Q: What does ML-r2SCAN+rVV10 give for a-Bi29Zr71 (remark: a learned potential made the glass)?
A: The mean coordination is 11.0.

Task: estimate the ML-r2SCAN+rVV10 result for melt-quenched amorphous Ge55Sb22Se23 (remark: a learned potential made the glass).
Answer: mean coordination 3.4

Q: What does ML-r2SCAN give for a-Hf10Mo80Pd3Zr7 (remark: a learned potential made the glass)?
A: The mean coordination is 12.9.

Q: What does ML-r2SCAN give for a-Fe76Ga12Nb12 (remark: a learned potential made the glass)?
A: The mean coordination is 12.6.

Task: estimate the ML-r2SCAN+rVV10 result for amorphous Ag19P5Te68Se8 (remark: a learned potential made the glass).
Answer: mean coordination 3.4

Q: What does ML-r2SCAN+rVV10 give for melt-quenched amorphous S11Se48Si41 (remark: a learned potential made the glass)?
A: The mean coordination is 2.8.

Q: What does ML-r2SCAN+rVV10 give for melt-quenched amorphous Ge44Sb9Se47 (remark: a learned potential made the glass)?
A: The mean coordination is 3.0.

Q: What does ML-r2SCAN give for a-B28P6W66 (remark: a learned potential made the glass)?
A: The mean coordination is 11.5.

Q: What does ML-r2SCAN+rVV10 give for melt-quenched amorphous Ge6S22Se62Si10 (remark: a learned potential made the glass)?
A: The mean coordination is 2.3.

Q: What does ML-r2SCAN+rVV10 give for amorphous B45N34C17H4 at 2.852 g/cm³ (remark: a learned potential made the glass; the potential biases the coordination)?
A: The mean coordination is 3.6.

Task: estimate the ML-r2SCAN+rVV10 result for melt-quenched amorphous In17S58Te25 (remark: a learned potential made the glass).
Answer: mean coordination 2.8

Q: What does ML-r2SCAN give for a-Fe60Si16Y9Zr15 (remark: a learned potential made the glass)?
A: The mean coordination is 12.1.

Q: What does ML-r2SCAN+rVV10 give for amorphous Al92N8 at 2.404 g/cm³ (remark: a learned potential made the glass; the potential biases the coordination)?
A: The mean coordination is 5.6.

Q: What does ML-r2SCAN+rVV10 give for melt-quenched amorphous Ge3K12Se24Te61 (remark: a learned potential made the glass)?
A: The mean coordination is 2.7.

Q: What does ML-r2SCAN+rVV10 give for melt-quenched amorphous B58Mo15P27 (3.231 g/cm3) (remark: a learned potential made the glass; the potential biases the coordination)?
A: The mean coordination is 5.4.

Q: What does ML-r2SCAN+rVV10 give for amorphous In59Se41 (remark: a learned potential made the glass)?
A: The mean coordination is 4.0.

Task: estimate the ML-r2SCAN+rVV10 result for melt-quenched amorphous P24Si76 (3.254 g/cm3) (remark: a learned potential made the glass; the potential biases the coordination).
Answer: mean coordination 4.1

Q: What does ML-r2SCAN+rVV10 give for amorphous Zr27Te73 (remark: a learned potential made the glass)?
A: The mean coordination is 3.8.

Q: What does ML-r2SCAN+rVV10 give for amorphous Hf18Se82 (remark: a learned potential made the glass)?
A: The mean coordination is 3.3.

Q: What does ML-r2SCAN+rVV10 give for melt-quenched amorphous S15Sb72Te13 (remark: a learned potential made the glass)?
A: The mean coordination is 2.8.

Task: estimate the ML-r2SCAN+rVV10 result for amorphous Ge30As14Te28Se28 (remark: a learned potential made the glass).
Answer: mean coordination 2.7

Q: What does ML-r2SCAN+rVV10 give for melt-quenched amorphous Ge33Sb24Se13Te30 (remark: a learned potential made the glass)?
A: The mean coordination is 3.0.

Q: What does ML-r2SCAN give for a-Au17Cu6Y18Zr59 (remark: a learned potential made the glass)?
A: The mean coordination is 12.1.

Task: estimate the ML-r2SCAN+rVV10 result for melt-quenched amorphous Si-C (20 at.% C, balance Si, 2.694 g/cm3) (remark: a learned potential made the glass; the potential biases the coordination).
Answer: mean coordination 4.0